These calculated values have been blurred a little, so none is exact.

The vacancy formation energy obtained with approximate r2SCAN for diffusion of Ru-site Nb via Ru vacancies in ruthenium is 3.47 eV.
According to approximate r2SCAN, the segregation energy (from the interior of Si0.75Ge0.25) for O as an interstitial at the interface of Si0.75Ge0.25 on Si(110) (1.19×10¹⁴ per cm²) (remark: the alloy is an ordered stand-in) equals about -0.04 eV.
Note on the La₂O₂S(0001) [P3̄m1]/AgGaSe₂(101) [I4̄2d] heterojunction: valence offset (film less substrate) with approximate r2SCAN+rVV10 with HSE06 band edges is -0.31 eV.
The approximate r2SCAN data give the metastable transition level above valence band (-2/-3) for C on the Si site complexed with F on the C site in 4H-silicon carbide as about 2.04 eV.
Approximate r2SCAN (Ansatz, on a learned potential's structure, mesh ang: 32) segregation energy per defect for a Σ17(410) grain boundary in Cu with S in hole 1 and O for its roomy atom: about -0.94 eV.
Question: For Sr in the Pd matrix (T = 400 K), what is the segregation energy at the deepest site in approximate r2SCAN? Answer: about -1.37 eV.
System: diffusion of Al-site Be via Al vacancies in aluminum arsenide (q = -4) (remark: The guest and the vacancy have formal charges of one sign, so they may repel, and be kept together only by the definition); functional: approximate HSE06; migration barrier (in all three dimensions): 1.9 eV.
For reference, the approximate r2SCAN (VASP, relaxed) segregation energy from the bulk for S at film void site 1 (neighbors Ti ×2, Si ×3) in a-Ti₀.₅₀Si₀.₅₀/Si contact stack sample #23 is about -3.4 eV.
Within the approximate HSE06 + SOC approximation, the hole barrier from the first layer into the second for ZnS0.25Se0.75/In0.25Al0.5Ga0.25P on GaAs0.625P0.375(110) takes the value -0.56 eV.
If you need the transition level below conduction band (0/-1) for Mg on the Ga site complexed with O on the P site in gallium phosphide, approximate HSE06 gives 0.5 eV.
For a system consisting of migration of the C interstitial in lanthanum oxide (P3̄m1, No. 164, hexagonal, q = -2), the approximate r2SCAN upper bound on the migration barrier (in all three dimensions) is about 2.3 eV.
If you need the upper bound on the migration barrier (in all three dimensions) for migration of the He interstitial in silicon carbide (P6₃mc, No. 186, 4H, q = 0), approximate r2SCAN gives 2.06 eV.
Turning to NiAl(110)/MoSe₂ monolayer, the approximate r2SCAN+rVV10 unrelaxed work of separation amounts to about 0.9 J/m².
When Tl(0001) on TaN(110) (rock salt structure) is treated with approximate r2SCAN+rVV10, the work of separation is about 1.99 J/m².
Question: For Ge on the In site complexed with Mg on the In site in bixbyite indium oxide (Ia3̄, No. 206), what is the binding energy (positive if they attract) (between neutral defects) in approximate HSE06? Answer: 1.99 eV.
Q: What is the approximate r2SCAN segregation energy (from the interior of AlN) for the Te-on-N substitutional defect at the interface of AlN on (0001)-oriented GaN (2.85 × 10¹⁴ atoms per square centimeter)? A: about -1.33 eV.
Next is Be in place of Al or Ga at the interface of Al0.25Ga0.75N on GaN(0001) (2.85×10¹⁴ per cm²), where approximate HSE06 puts the segregation energy (from the interior of GaN) at -0.1 eV.
Turning to F on the N site complexed with F on the N site in gallium nitride, the approximate HSE06 metastable transition level below conduction band (+4/+3) amounts to 1.72 eV.
